At the ML-r²SCAN with HSE06 band edges level, the HfPd3/Si(110) interface (remark: this method failed a lab check) shows a Schottky barrier to the conduction band of 0.6 eV.

At the ML-r²SCAN+rVV10 with HSE06 band edges level, Fe(110) deposited on CaF2(111) (fluorite structure) shows a Schottky barrier to the conduction band of 3.4 eV.

According to an ML model of a learned potential, amorphous Si0.49Ti0.36Al0.15OxNy (N/(N+O) = 0.06) has a volumetric mass density of 2.9 g/cm3.

At the ML-r²SCAN with HSE06 band edges level, interstitial H in MnP4 (Cc) (remark: further charges may be stable) shows a (0/1+) level relative to the valence band maximum of 1.0 eV.

According to ML-r²SCAN+U, Zr2Ga2AsRhO10 (Pbam) has an effective mass of holes of 5 mₑ.

At the ML-r²SCAN+rVV10 with HSE06 band edges level, CaS(100) with a ZrC(100) overlayer (remark: this method failed a lab check) shows a Schottky barrier to the conduction band of 1.5 eV.

According to ML-r²SCAN+rVV10, amorphous Sn76In10Hf9Ga5 oxide (remark: a learned potential made the glass) has a formation energy relative to the pure elements of -1.9 eV/atom.

According to ML-HSE06, Rb3Pa3Be2Cu6S16 (C2/m) has a high-frequency relative permittivity of 6.0.

According to ML-r²SCAN+rVV10 with HSE06 band edges, cubic PbTiO3(100) covered by Cu2O(110) has a valence band offset of Cu2O with respect to PbTiO3 of 1.4 eV.

At the ML-r²SCAN level, a (10-10) slab of VS (vanadium(II) sulfide) (P63/mmc) shows a work function φ of 4.6 eV.

According to ML-r²SCAN+rVV10 with HSE06 band edges, Rb2ZnCl4(010) with a Nb3Pt(110) overlayer (remark: this method failed a lab check) has a Schottky barrier to the conduction band of 1.5 eV.

According to ML-HSE06+SOC, the interface of Si with InGaAs (12.5% In) grown on GaAs(110) (remark: this method failed a lab check) has a conduction band offset of In0.125Ga0.875As with respect to Si of 0.3 eV.